ML estimates for possibly hypothetical materials

Crystal; Symmetry; Method; ρλ product along the best axis [×10⁻¹⁶ Ω m²]
orthorhombic CaB₂; Cmm2, No. 35; ML-DFT-r2SCAN; 11
tetragonal Ti₂Ta₅Sb₂C₂N₅; P4/mmm, No. 123; ML-r²SCAN+rVV10; 11
orthorhombic Ta₅YSi₄; Pnma, No. 62; ML-DFT-r2SCAN; 27
tetragonal Sc₅Si₂Pd; I4/mcm, No. 140; ML-DFT-r2SCAN; 27
trigonal Y₉Si₄Bi₃Te₈; P3̄m1, No. 164; ML-DFT-r2SCAN; 40
orthorhombic Ti₂TaSe; Cmcm, No. 63; ML-DFT-r2SCAN; 13
orthorhombic Rh₃Pt₅PdGa₉Eu₂; Immm, No. 71; ML-DFT-r2SCAN; 14
ErNb6Sn6; P6/mmm; ML-DFT-r2SCAN; 39
tetragonal MoTi₂Y; P4/mmm, No. 123; ML-DFT-r2SCAN; 11
tetragonal CuPdCaAs₂; I4̄m2, No. 119; ML-DFT-r2SCAN; 17
orthorhombic Pd₂Sn₂Zn₈Mg₁₃Er; Pmma, No. 51; ML-DFT-r2SCAN; 15
monoclinic Zn₂Pt₃Pd; C2/m, No. 12; ML-DFT-r2SCAN; 10